Machine-learning estimates, not calculations

film of P63/mmc Ti2AlC(0001) on Fm-3m ScB12(110) by ML-r²SCAN+rVV10 → work of separation 5.67 J/m²
film of Im-3m W(100) on Pnma YF3(010) by ML-r²SCAN+rVV10 (remark: this method failed a lab check: work of separation) → work of separation 0.94 J/m²
film of Fm-3m GeTe(100) on Pm-3m KZnF3(100) by ML-r²SCAN+rVV10 → work of separation 0.54 J/m²
film of P42/mnm MgH2(110) on P-62m NaO(10-10) by ML-r²SCAN+rVV10 → work of separation 1.47 J/m²